| Crystal | Space group | System | Method | Remark | Result |
|---|---|---|---|---|---|
| BaPd$_5$Te | P4/mmm | - | ML-DFT (r2SCAN) | - | reflectance (450 nm) 45.6 % |
| CaGa$_2$As$_2$ | P6$_3$/mmc | absolute temperature 300 K | ML-DFT (r2SCAN) | - | lattice thermal diffusivity 4.3 mm²/s |
| YPtBi2 | I4/mmm | - | ML-DFT (r2SCAN) | - | states at Fermi level 0.495 per eV per atom |
| La$_3$BiO$_6$ | R-3 | Nb substitutional on Bi | ML-hybrid DFT (HSE06) | further charges may be stable | transition level below conduction band (0/-1) 0.92 eV |